NdS2(100)/NaErS2(10-14)
functional: ML-r²SCAN+rVV10 with HSE06 band edges
remark: 4f levels left out
valence offset (film less substrate): 0.53 eV

R-3 MgPdF6(0001) on I23 Bi12GeO20(110)
functional: ML-r²SCAN+rVV10 with HSE06 band edges
valence offset (film less substrate): -3.05 eV

ZnTe(110)/hexagonal MoTe2(0001), fit 2
functional: ML-r²SCAN+rVV10 with HSE06 band edges
valence offset (film less substrate): -0.29 eV

SiS2(110)/HfO2(011) [Pbca]
functional: ML-r²SCAN+rVV10 with HSE06 band edges
valence offset (film less substrate): 0.08 eV

InSbS3(001)/Pb2OClF(010)
functional: ML-r²SCAN+rVV10 with HSE06 band edges
valence offset (film less substrate): 0.57 eV

F-43m NbFeSb(110) on Pnna BiTaO4(010)
functional: ML-r²SCAN+rVV10 with HSE06 band edges
valence offset (film less substrate): 2.65 eV

InNbO4(110)/Sr4P2O(110)
functional: ML-r²SCAN+rVV10 with HSE06 band edges
valence offset (film less substrate): -3.61 eV

hexagonal MoTe2(0001)/AgAlS2(110)
functional: ML-r²SCAN+rVV10 with HSE06 band edges
valence offset (film less substrate): 1.56 eV

P63mc InN(11-20) on R-3m KLaO2(0001)
functional: ML-r²SCAN+rVV10 with HSE06 band edges
valence offset (film less substrate): -0.73 eV

R-3m GaGeTe(0001) on F-43m CdTe(110)
functional: ML-r²SCAN+rVV10 with HSE06 band edges
valence offset (film less substrate): 0.72 eV

AgYTe2(001)/TaON(100)
functional: ML-r²SCAN+rVV10 with HSE06 band edges
valence offset (film less substrate): 2.50 eV

Tl2PtCl6(110)/AlP(110)
functional: ML-r²SCAN+rVV10 with HSE06 band edges
valence offset (film less substrate): -1.01 eV

Zr2N2S(0001)/WSe2(0001), fit 2
functional: ML-r²SCAN+rVV10 with HSE06 band edges
valence offset (film less substrate): -0.55 eV

SrAl4O7(110)/CaAl4O7(110), fit 2
functional: ML-r²SCAN+rVV10 with HSE06 band edges
valence offset (film less substrate): 0.13 eV

NaBr(110)/WSe2(0001)
functional: ML-r²SCAN+rVV10 with HSE06 band edges
valence offset (film less substrate): -1.77 eV

I4/mmm Ba2ZnN2(110) on R-3m RbHoSe2(0001), fit 2
functional: ML-r²SCAN+rVV10 with HSE06 band edges
remark: 4f levels left out
valence offset (film less substrate): -0.62 eV

AlInP2(112) [zincblende (110)]/NaMgF3(010)
functional: ML-r²SCAN+rVV10 with HSE06 band edges
valence offset (film less substrate): 5.33 eV

Pm-3m LaAlO3(110) on Pnma ThSe2(100)
functional: ML-r²SCAN+rVV10 with HSE06 band edges
valence offset (film less substrate): -2.25 eV

P212121 Ag2GeO3(010) on R-3 MnTiO3(0001)
functional: ML-r²SCAN+rVV10 with HSE06 band edges
valence offset (film less substrate): 0.11 eV

P-4m2 AlInAs2(112) [zincblende (110)] on P-3m1 La2O2S(0001)
functional: ML-r²SCAN+rVV10 with HSE06 band edges
valence offset (film less substrate): 1.93 eV

PdF4(100)/BaGeO3(001)
functional: ML-r²SCAN+rVV10 with HSE06 band edges
valence offset (film less substrate): -1.07 eV

Cmcm Ca3VN3(001) on P-3m1 BaMg2Sb2(0001)
functional: ML-r²SCAN+rVV10 with HSE06 band edges
valence offset (film less substrate): -0.58 eV

InOF(101)/MgF2(100)
functional: ML-r²SCAN+rVV10 with HSE06 band edges
valence offset (film less substrate): 2.50 eV

P-43m Cu3NbSe4(100) on Fm-3m CrN(100)
functional: ML-r²SCAN+rVV10 with HSE06 band edges
valence offset (film less substrate): -0.63 eV